# ML estimates for materials that may not exist

| Crystal | Symmetry | Functional | Remark | Result |
|---|---|---|---|---|
| BiZn2FeTi2(PO4)6 | R3 | ML-r²SCAN+U | - | shear modulus 49 GPa |
| tetragonal Zn16Ir15W4Au5 | #123 | ML-r²SCAN | - | incompressibility 211 GPa |
| amorphous Zn55Sb12S16Te17 | - | ML-r²SCAN | a learned potential made the glass | static relative permittivity ε_r 18 |
| film of tetragonal TaAs(001) on rhombohedral Bi4Se3(0001) | - | ML-r²SCAN+rVV10 | this method failed a lab check | separation work 2.6 J/m2 |